Surrogate-model predictions

## P-3m1 Nd2O2Se(01-11) on P4mm PbTiO3(100)
ML-predicted r2SCAN+rVV10 results
work of separation W_sep: 1.57 J m⁻²

## rhombohedral PdCoO₂ (0001)/thortveitite-type In₂Si₂O₇ (010) junction
ML-predicted r2SCAN+rVV10 results
remark: this method failed a lab check: work of separation
work of separation W_sep: 2.41 J m⁻²

## orthorhombic Pd₇Se₄ (100)/cubic PdCu₃ (100) junction
ML-predicted r2SCAN+rVV10 results
work of separation W_sep: 2.8 J m⁻²

## tetragonal HfSiS (001)/cubic YPd₃ (111) junction
ML-predicted r2SCAN+rVV10 results
work of separation W_sep: 1.39 J m⁻²

## orthorhombic PtGe (001)/cubic MgTe₂ (100) junction
ML-predicted r2SCAN+rVV10 results
remark: this method failed a lab check: work of separation
work of separation W_sep: 0.83 J m⁻²

## orthorhombic FeAl₃Si₂ (100)/MoSi2-type TaNi₂ (001) junction
ML-predicted r2SCAN+rVV10 results
work of separation W_sep: 3.94 J m⁻²

## P-62m TaN(10-11) on Pm-3m HoTl(110)
ML-predicted r2SCAN+rVV10 results
work of separation W_sep: 2.63 J m⁻²

## monoclinic Cu₂GeS₃ (010)/trigonal MgCl₂ (0001) junction
ML-predicted r2SCAN+rVV10 results
work of separation W_sep: 0.17 J m⁻²

## P-62m Pd2Si(10-10) on Pnma Ni3B(001)
ML-predicted r2SCAN+rVV10 results
work of separation W_sep: 3.84 J m⁻²

## Re (0001) bonded to Sr-terminated SrVO₃ (001)
ML-predicted r2SCAN+rVV10 results
remark: this method has passed no lab check, and failed one on pairs that react
work of separation W_sep: 1.18 J m⁻²

## hexagonal Nb₂GaC (0001)/hexagonal LaCu₂ (10-11) junction
ML-predicted r2SCAN+rVV10 results
work of separation W_sep: 3.18 J m⁻²

## monoclinic ZrTe₃ (10-1)/cubic YMg (100) junction
ML-predicted r2SCAN+rVV10 results
work of separation W_sep: 3.09 J m⁻²

## orthorhombic V₃B₄ (112)/hexagonal AuSn (10-11) junction
ML-predicted r2SCAN+rVV10 results
work of separation W_sep: 2.29 J m⁻²

## hexagonal Ta₄AlC₃ (0001)/trigonal MgO₂H₂ (0001) junction
ML-predicted r2SCAN+rVV10 results
remark: this method failed a lab check: work of separation
work of separation W_sep: 0.63 J m⁻²

## hexagonal Pd₂Ge (10-10)/orthorhombic BeSiN₂ (010) junction
ML-predicted r2SCAN+rVV10 results
remark: this method failed a lab check: work of separation
work of separation W_sep: 1.83 J m⁻²

## tetragonal TiGa₃ (101)/fcc Cu (110) junction
ML-predicted r2SCAN+rVV10 results
work of separation W_sep: 3.25 J m⁻²

## Ag(111) on B-ended ScB2(11−21) (aluminium diboride structure)
ML-predicted r2SCAN+rVV10 results
remark: this method has passed no lab check, and failed one on pairs that react
work of separation W_sep: 2.28 J m⁻²

## CrB-type TaB (010)/orthorhombic NiGe (101) junction
ML-predicted r2SCAN+rVV10 results
work of separation W_sep: 4.33 J m⁻²

## orthorhombic Cu₂GeTe₃ (010)/MAX-phase Ti₂GaN (10-10) junction
ML-predicted r2SCAN+rVV10 results
work of separation W_sep: 1.18 J m⁻²

## orthorhombic TiSi (210)/CsCl-type LiTl (110) junction
ML-predicted r2SCAN+rVV10 results
work of separation W_sep: 1.52 J m⁻²

## P63/mmc CuS(0001) on I4/mmm NbPd3(001)
ML-predicted r2SCAN+rVV10 results
work of separation W_sep: 2.84 J m⁻²

## bcc W (111)/cubic Cu₃Au (111) junction
ML-predicted r2SCAN+rVV10 results
work of separation W_sep: 3.63 J m⁻²

## fcc Au (100)/rhombohedral BaSnF₆ (11-20) junction
ML-predicted r2SCAN+rVV10 results
remark: this method failed a lab check: work of separation
work of separation W_sep: 0.38 J m⁻²

## cubic YZn (100)/hcp Er (0001) junction
ML-predicted r2SCAN+rVV10 results
work of separation W_sep: 2.69 J m⁻²